compound  method  remark  work of interfacial separation [J/m2]
I41/amd Sn(100) on top of Fddd RuAl2(111)  ML-r2SCAN+rVV10  this method failed a lab check  1.84
Fm-3m Ag(100) on top of I4/mmm NbGa3(001)  ML-r2SCAN+rVV10  this method failed a lab check  2.34